These calculated values have been blurred a little, so none is exact.

For AlAs/GaP0.6875Sb0.3125 on GaAs(001), the electron barrier from the first layer into the second at the approximate HSE06 with spin–orbit coupling level of theory is 0.3 eV.
At the approximate HSE06 with spin–orbit coupling level, the electron barrier from the first layer into the second for the junction between Ga₀.₇₅In₀.₂₅N and Ga₀.₂₅Al₀.₇₅N, pseudomorphic on GaN(0001) is 1.65 eV.
For GaN/Al0.375Ga0.625N on In0.3125Al0.6875N(10−10), we find the approximate HSE06 with spin–orbit coupling electron barrier from the first layer into the second to be about 0.58 eV.
Turning to the junction between SrSn₀.₅Zr₀.₅O₃ and PbSnO₃, pseudomorphic on LaLuO₃(001) (remark: this method failed a lab check: barrier for electrons), the approximate dielectric-dependent hybrid with spin–orbit coupling electron barrier from the first layer into the second amounts to -2.65 eV.
With approximate HSE06 with spin–orbit coupling, the electron barrier from the first layer into the second for the junction between ZnSe and MgS, pseudomorphic on MgS(001) is 0.75 eV.
The predicted electron barrier from the first layer into the second for Al0.625Ga0.375Sb/In0.25Al0.75As0.375Sb0.625 on GaSb(001), using approximate HSE06 with spin–orbit coupling, is about 0.00 eV.
Entry for the junction between InP and Ga₀.₃₁₂₅In₀.₆₈₇₅P, pseudomorphic on InP(001): approximate HSE06 with spin–orbit coupling electron barrier from the first layer into the second = 0.07 eV.
As for the junction between InAs and AlSb₀.₆₈₇₅P₀.₃₁₂₅, pseudomorphic on InAs(001), the electron barrier from the first layer into the second with approximate HSE06 with spin–orbit coupling comes out at 1.06 eV.
Density functional theory with approximate HSE06 with spin–orbit coupling puts the electron barrier from the first layer into the second for the junction between Ge₀.₇₁₈₇₅Si₀.₂₈₁₂₅ and Ge₀.₁₈₇₅Si₀.₈₁₂₅, pseudomorphic on Si₀.₇₅Ge₀.₂₅(001) at about -0.44 eV.
Our approximate dielectric-dependent hybrid with spin–orbit coupling estimate of the electron barrier from the first layer into the second for the junction between KSbO₃ and NaTaO₃, pseudomorphic on SrTiO₃(001) (remark: this method failed a lab check: barrier for electrons) is 3.1 eV.
Property: electron barrier from the first layer into the second; system: the junction between In₀.₈₁₂₅Al₀.₁₈₇₅As₀.₂₅P₀.₇₅ and InP, pseudomorphic on InP(001); approximate HSE06 with spin–orbit coupling value: about 0.0 eV.
Here the electron barrier from the first layer into the second for the junction between Zn₀.₅Cd₀.₂₅Mg₀.₂₅S₀.₂₅Se₀.₄₃₇₅Te₀.₃₁₂₅ and InP, pseudomorphic on InP(110) (remark: this method failed a lab check: barrier for electrons) is given by approximate HSE06 with spin–orbit coupling as -0.2 eV.
Going by approximate HSE06 with spin–orbit coupling, the electron barrier from the first layer into the second for the junction between ZnTe₀.₄₃₇₅Se₀.₅₆₂₅ and Zn₀.₀₆₂₅Cd₀.₉₃₇₅S₀.₈₁₂₅Se₀.₁₈₇₅, pseudomorphic on InP(001) should be -0.95 eV.
Evaluating the electron barrier from the first layer into the second for Hg0.125Zn0.875Te/ZnTe on ZnTe(110) with approximate HSE06 with spin–orbit coupling gives 0.2 eV.
Approximate dielectric-dependent hybrid with spin–orbit coupling predicts the electron barrier from the first layer into the second for the junction between LaY₀.₅Al₀.₅O₃ and KNbO₃, pseudomorphic on LaAl₀.₅Y₀.₅O₃(001) (remark: this method failed a lab check: barrier for electrons) to be -3.50 eV.
